Output of a DFT surrogate for real and hypothetical materials.

ML-r2SCAN+rVV10 shifted to the HSE06 gap run on monoclinic H17SSe11V (#5) finished: estimated absorption onset energy minus bandgap = 0.128 eV